Output of a DFT surrogate for possibly hypothetical materials (not calculations):

Q: What does ML-r2SCAN+rVV10 give for C$_{18}$H$_{12}$O$_{14}$Yb$_{2}$ (space group P$\bar{1}$)?
A: The hole effective mass is 11.4 m0.

Q: What does ML-DFT-r2SCAN give for Nb$_{3}$In on a c-BN (001) substrate?
A: The interface energy per unit area is 3.44 J m-2.

Task: estimate the ML-r2SCAN with HSE06 band edges result for Ti$_{3}$Pt on a BeTe (001) substrate (remark: this method failed a lab check).
Answer: Φ$_{Bn}$ 1.79 eV

Task: estimate the ML-r2SCAN with HSE06's shift result for amorphous Si45Zr30B25 oxide (remark: a learned potential made the glass; this method failed a lab check).
Answer: estimated Tauc-plot optical bandgap 5.79 eV

Q: What does ML-r2SCAN with HSE06 band edges give for Cl$_{i}$ in AlLi$_{3}$As$_{2}$ (space group Ibam) (optimal growth conditions for forming the defect) (remark: further charges may be stable)?
A: The defect formation energy at mid-gap is 2.68 eV.

Q: What does ML-DFT-HSE06 give for (CH4)(C3) (space group Pmna)?
A: The estimated VBM–CBM gap is 5.02 eV.

Q: What does ML-DFT-r2SCAN give for a (10$\bar{1}$0) slab of MoSeS (space group P6$_{3}$mc) (from the bulk band edges)?
A: The valence band maximum below the vacuum level is 5.17 eV.

Task: estimate the ML model of a learned potential result for a-Si$_{23.9}$Al$_{9.6}$La$_{5}$O$_{44.9}$N$_{16.6}$.
Answer: density (d) 3.27 g cm⁻³

Task: estimate the ML-DFT-r2SCAN result for HfRh on an InP (100) substrate.
Answer: interface energy per unit area 0.11 J m-2

Task: estimate the ML-r2SCAN, quasi-harmonic to first order result for Mn2BeN (space group P-6m2).
Answer: r²SCAN orientation-averaged coefficient of linear thermal expansion at room temperature 10.8 ×10⁻⁶ K⁻¹

Task: estimate the ML-DD-r2SCANH with spin-orbit coupling result for Cd$_{5}$CaGe$_{6}$As$_{6}$P$_{6}$ (space group C2).
Answer: estimated VBM–CBM gap 1.14 eV

Task: estimate the ML-r2SCAN+U result for Sn$_{4}$LiAs$_{2}$H$_{3}$O$_{14}$ (space group Cmmm) (for T = 300 K).
Answer: isotopically pure lattice thermal conductivity 5.7 W/(m·K)

Q: What does ML-DFT-HSE06 give for Zn4Te2O9 (space group Pmna) (remark: without LO-TO splitting)?
A: The highest-frequency Γ mode without LO–TO splitting is 799 cm^-1.

Q: What does ML-DFT-r2SCAN give for a (10$\bar{1}$0) slab of Y$_{4}$Sr$_{3}$O$_{9}$ (space group P6$_{3}$22)?
A: The surface energy γ is 1.11 J m-2.

Q: What does ML-r2SCAN+rVV10 with HSE06 band edges give for a NiSi$_{2}$ (111) contact to single-layer h-BN (remark: this method failed a lab check)?
A: The Φ$_{Bn}$ is 3.20 eV.

Task: estimate the ML-DFT-HSE06 result for Ta$_{4}$Al$_{15}$Cu$_{2}$As$_{6}$Au$_{3}$Se$_{10}$ (space group P$\bar{4}$m2).
Answer: estimated VBM–CBM gap 0.36 eV

Task: estimate the ML-r2SCAN with HSE06 band edges result for Co on Nb's site in LuNbO4 (space group P2/c) (in the growth that favours it most) (remark: further charges may be stable).
Answer: defect formation energy at mid-gap 1.01 eV

Task: estimate the ML-DFT-r2SCAN result for AlCoY$_{3}$S$_{7}$ (space group P6$_{3}$).
Answer: hole effective mass 3.9 m0

Q: What does ML-r2SCAN+rVV10 give for a Sn (100) contact to single-layer HfSe$_{2}$?
A: The W$_{ad}$ (unrelaxed) is 0.40 J m-2.

Task: estimate the ML-DFT-r2SCAN result for LaIr$_{5}$ on an AlGaSb$_{2}$ (110) substrate.
Answer: interface energy per unit area -0.61 J m-2

Q: What does ML-DFT-r2SCAN give for ScW2Mo3 (space group P4/mmm)?
A: The ΔH$_{f}$ is 0.05 eV/atom.

Task: estimate the ML-r2SCAN+rVV10 with HSE06 band edges result for a film of NaHF$_{2}$ (01$\bar{1}$2) on SiGe (110).
Answer: valence band offset (NaHF$_{2}$ relative to SiGe) -6.49 eV

Task: estimate the ML model of a learned potential result for a-Si$_{19.4}$La$_{7.4}$Ta$_{6.7}$O$_{66.6}$.
Answer: density (d) 4.25 g cm⁻³

Task: estimate the ML-DFT-r2SCAN result for MoRh$_{3}$ on an InAlP$_{2}$ (001) substrate.
Answer: interface energy per unit area 0.08 J m-2

Q: What does ML-DFT-r2SCAN give for Ni5Pd4In2 (space group P-1)?
A: The estimated VBM–CBM gap is 0.00 eV.

Q: What does ML-r2SCAN+rVV10 with HSE06 band edges give for a VTe$_{2}$ contact to single-layer PbI$_{2}$ (remark: this method failed a lab check)?
A: The Φ$_{Bn}$ is 0.61 eV.

Task: estimate the ML-DFT-HSE06 result for SnMg$_{4}$Na$_{8}$Te$_{2}$O$_{16}$ (space group Cmcm).
Answer: estimated VBM–CBM gap 4.35 eV

Task: estimate the ML-r2SCAN+rVV10 result for Mg$_{2}$BrCl$_{3}$ (space group R$\bar{3}$m).
Answer: hole effective mass 2.29 m0

Q: What does an ML model of a dielectric-dependent hybrid + SOC give for the interface of PbSn$_{0.25}$Hf$_{0.75}$O$_{3}$ with PbSn$_{0.5}$Zr$_{0.5}$O$_{3}$ grown on LaSc$_{0.5}$Lu$_{0.5}$O$_{3}$(001) (remark: this method failed a lab check)?
A: The valence band offset (PbHf$_{0.75}$Sn$_{0.25}$O$_{3}$ relative to PbZr$_{0.5}$Sn$_{0.5}$O$_{3}$) is 0.06 eV.

Q: What does ML-GW (G₀W₀@r2SCAN) give for VCu$_{2}$SiO$_{4}$ (space group P$\bar{3}$m1)?
A: The estimated VBM–CBM gap is 1.45 eV.

Q: What does ML-DFT-r2SCAN give for Mg3V2O8 (space group Cc)?
A: The average lattice thermal conductivity κ$_{L}$ at room temperature without isotope scattering (Boltzmann transport equation, r2SCAN) is 6.0 W/(m·K).

Q: What does ML-r2SCAN with HSE06 band edges give for MoP on a ZnO (000$\bar{1}$) substrate (remark: this method failed a lab check)?
A: The Φ$_{Bn}$ is -0.24 eV.